Estimates, from a fitted model

Columns: ML-estimated bulk modulus [GPa]; ML-estimated volume per atom V₀ [Å³]; ML-estimated enthalpy of formation [eV/atom]; ML-estimated melting point [kelvins]; ML-estimated Young's modulus [GPa]
GaCs3O3: 34.6, 23.6, -1.82, 1040, 33.8
W2Zr4O: 179, 17.89, -0.87, 2036, 179
Ni4LaTe: 111, 16.30, -0.48, 1505, 117
Mo2Ag2Se2O11: 44.1, 14.03, -1.26, 807, 48.5
Mn4Si2O9H2: 99, 10.99, -2.32, 1418, 110
cubic Fe2Er2O7 (#227): 177, 11.19, -2.70, 1833, 212
Pt3Ce7: 43.6, 28.6, -0.78, 1274, 46.3
Na4GeSe3O10: 38.1, 13.95, -1.57, 885, 56